## monoclinic AgZnGaPo3 (11-2) surface (No. 8)
ML-r²SCAN+rVV10 results
work function: 4.56 eV

## rhombohedral Ce3Sn (11-26) surface (No. 166)
ML-DFT-r2SCAN results
work function: 3.04 eV

## orthorhombic EuNiAs2 (021) surface (No. 63)
ML-DFT (LDA) results
work function: 3.76 eV

## Cs2Na (P63/mmc), (10-12) surface
ML-r²SCAN+rVV10 results
work function: 2.03 eV

## tetragonal Sc4N (001) surface (No. 85)
ML-DFT-PBEsol results
work function: 3.32 eV

## monoclinic Sc6Nb2C7 (20-1) surface (No. 12)
ML-DFT-r2SCAN results
work function: 3.69 eV

## hexagonal Er3Rh2In3 (10-10) surface (No. 189)
ML-DFT-r2SCAN results
work function: 3.81 eV

## orthorhombic SrFeNb2N4 (112) surface (No. 63)
ML-DFT-r2SCAN results
work function: 3.00 eV

## triclinic Cu13Ga2 (2-10) surface (No. 2)
ML-DFT-r2SCAN results
work function: 4.84 eV

## VMo2Pd8 (C2/m), (001) surface
ML-DFT-r2SCAN results
work function: 4.69 eV

## hexagonal Li2Ni (10-10) surface (No. 191)
ML-DFT-r2SCAN results
work function: 2.59 eV

## tetragonal Ti2MoIn (110) surface (No. 97)
ML-DFT-r2SCAN results
work function: 4.41 eV